Neural-network predictions for materials that may not exist (not simulated directly)

crystal & symmetry & system & theory & remark & result \\
\hline
(131)-oriented CoN$_2$Pt$_{13}$ surface & Amm2 & - & ML-r²SCAN & - & surface energy γ 1.49 J/m² \\
Zr$_5$Si$_3$ in contact with InP(110) & - & - & ML-r2SCAN with HSE06 band edges & this method failed a lab check & Schottky barrier to the conduction band 0.32 eV \\
Sr8Ac3Ga13O31 & P2/m & Ac migration by the vacancy mechanism, charge: 3, path: the easiest & ML-r2SCAN on a learned potential's paths & - & diffusion barrier 3.34 eV \\
Ba2ZnSbP & Cmc21 & - & ML-r2SCAN+rVV10 & - & effective mass of electrons 0.52 mₑ \\
HgIrO3 & R32 & - & ML-r2SCAN+U & - & estimated VBM–CBM gap 0.00 eV \\
amorphous W34Al31La28Ga7 oxide & - & - & ML-r2SCAN with HSE06's shift & a learned potential made the glass; this method failed a lab check & estimated Tauc optical gap 4.43 eV \\
Si$_{11}$Zr$_8$ & Imm2 & - & ML-r²SCAN & - & room-temperature resistivity 41.6 μΩ·cm \\
InO$_{16}$Tl$_3$V$_4$ & P1 & Cr-for-vanadium substitution (Cr$_{\mathrm{V}}$) & ML-HSE & further charges may be stable & (1+/0) level relative to the valence band maximum 1.68 eV \\
O$_2$Ti & P6$_3$/mmc & O self-interstitial (O$_{\mathrm{i}}$) & ML-HSE & further charges may be stable & (0/1-) level relative to the valence band maximum 2.20 eV \\
Br$_{18}$Hg$_2$Li$_6$MnSn$_3$ & P1 & - & ML-r2SCAN+rVV10 & - & effective mass of electrons 0.99 mₑ \\
Po$_2$RaSr & R$\bar{3}$m & - & ML-r2SCAN+rVV10 & - & estimated VBM–CBM gap 1.89 eV \\
a-Zr$_{0.37}$Ca$_{0.3}$Si$_{0.26}$Al$_{0.07}$O$_{1.67}$ & - & - & ML-r2SCAN+rVV10 & a learned potential made the glass & tensile modulus 94 GPa \\
Be$_3$MnTe$_4$ & P$\bar{4}$m2 & temperature: 300 & ML-r2SCAN+rVV10 & - & isotope-pure κ$_{ph}$ at T = 300 K, averaged over directions (BTE, r2SCAN) 26.4 W m⁻¹ K⁻¹ \\
(011)-oriented B$_2$Ni$_5$Zr surface & Immm & - & ML-r²SCAN & - & surface energy γ 2.54 J/m² \\
KLiO$_4$Se & P31c & - & ML-r²SCAN & - & effective mass of electrons 0.66 mₑ \\
Ag & Fm$\bar{3}$m & Pt as a dilute alloying solute & ML-r²SCAN & - & enthalpy of solution from the pure element -0.01 eV \\